# Values estimated by a neural network for materials that may not exist (not calculations)

Within ML-r2SCAN+rVV10 with HSE06 band edges, a PbF4(001)/InGaAs2(100) [zincblende (110)] stack, coincidence cell 2 is found to have a conduction offset (film less substrate) of -0.53 eV.

Within ML-r2SCAN+rVV10, W(110) on a BaSO4(001) (baryte type) substrate (remark: this method failed a lab check) is found to have a work of adhesion (at most twice the metal's surface energy) of 0.66 J/m².